Approximate values: calculated results with some random noise added.

In approximate HSE06 hybrid DFT, the migration barrier (along [0 1 0]) associated with Y migration by the vacancy mechanism in Ga2O3 (C2/m, β-phase, on Ga's site, paired with a vacancy of Ga, charge -3) (remark: r2SCAN's barrier changed by +0.34 eV from the smaller supercell to the larger, so it may not be converged in the cell's size; In r2SCAN a form with the empty site further from the guest, or the host further rearranged, lies up to 0.2 eV below the lowest compact form) is about 1.8 eV.
When Be on Al's site next to Be on Al's site in zinc-blende AlAs (F-43m) is treated with approximate HSE06 hybrid DFT, the binding energy (positive if they attract) (between neutral defects) is about 0.53 eV.
With the approximate r2SCAN (VASP, unrelaxed, cells: 2) functional, the shift of the electron barrier for As for Ge in plane 4 (site 6, with 2 Ge and 2 Si as neighbours) at a contact of amorphous Ti0.50(Si,Ge)0.50 on Si0.5Ge0.5, wide sample 6 works out to about -0.66 eV.
Approximate HSE06 hybrid DFT predicts the binding energy (positive if they attract) (between neutral defects) for a fluorine substitutional on oxygen complexed with a hydrogen interstitial in α-SnO (P4/nmm, tetragonal) to be about 0.66 eV.
